Estimated by a model fitted to DFT

Calculations on interstitial Co next to interstitial Cu in 4H-SiC in P63mc with ML-HSE yield an association energy for Co_i^•• + Cu_i^• -> (Co_i-Cu_i)^••• (positive if bound) of -0.63 eV.
Calculations on the sulfur-arsenic pair (SO–AsAl) in theta-alumina with ML-predicted HSE yield an association energy for Fermi level in the middle of the gap (positive if bound) of 0.79 eV.